Properties predicted by machine learning for possibly hypothetical materials (not first-principles results)

YInSe<sub>2</sub> (space group Cm) by ML-r2SCAN+rVV10 and r2SCAN → largest longitudinal d 16.8 pC/N
Li<sub>2</sub>MgPbO<sub>4</sub> (space group I-42m) by ML-DFT-r2SCAN → largest longitudinal d 12.7 pC/N
Au<sub>3</sub>AsSe<sub>3</sub> (space group R3c) by ML-DFT-r2SCAN → largest longitudinal d 13.4 pC/N
Ca<sub>2</sub>TaPO<sub>7</sub> (space group Cm) by ML-DFT-r2SCAN → largest longitudinal d 7.2 pC/N